Properties predicted by machine learning for possibly hypothetical materials (not calculations)

Q: What does ML-r2SCAN+rVV10 with HSE06 band edges give for a ZrO2(110) [Fm-3m]/BaWO4(001) [I41/a] heterostructure?
A: The barrier height for holes going from ZrO2 to BaWO4 is 1.42 eV.

Task: estimate the ML-r2SCAN+rVV10 with HSE06 band edges result for F-43m TaRuSb(110) on P42/nmc HfO2(001).
Answer: barrier height for holes going from TaRuSb to HfO2 4.16 eV